Values estimated by a neural network for known or invented materials (not first-principles results)

[ML-r²SCAN+rVV10] Pt(111) bonded to Ti-terminated TiB2(0001) (aluminium diboride type) (remark: this method failed a lab check): work of separation = 6.21 J/m²